Machine-learning estimates, not calculations

Within estimated r2SCAN+rVV10, the cubic NdMg₂(111)/cubic BP(111)B interface (remark: this method failed a lab check: work of separation) is found to have a work of separation (WoS) of 2.9 J m-2.

the hexagonal NbSe₂(0001)/cubic PbS(110) interface was studied in estimated r2SCAN+rVV10 (remark: this method failed a lab check: work of separation), where its work of separation (WoS) equals 0.5 J m-2.

the hexagonal Ti₃Se₄(10-10)/cubic Y₂Ti₂O₇(110) interface was studied in estimated r2SCAN+rVV10 (remark: this method failed a lab check: work of separation), where its work of separation (WoS) equals 1.4 J m-2.

Within estimated r2SCAN+rVV10, the rhombohedral PtCoO₂(01-12)/cubic ScAl₃(100) interface is found to have a work of separation (WoS) of 3.2 J m-2.

Within estimated r2SCAN+rVV10, I4/mcm Ir3Si(001) on P213 CoSi(110) is found to have a work of separation (WoS) of 4.3 J m-2.

Within estimated r2SCAN+rVV10, Fm-3m TaN(100) on P-3m1 Ag2F(01-11) is found to have a work of separation (WoS) of 2.3 J m-2.

the tetragonal CdZnTe₂(100) [zincblende (110)]/cubic KHgF₃(100) interface was studied in estimated r2SCAN+rVV10, where its work of separation (WoS) equals 1.1 J m-2.

Within estimated r2SCAN+rVV10, R-3m LaCuO2(01-12) on Fdd2 Sr3As4(110) is found to have a work of separation (WoS) of 0.9 J m-2.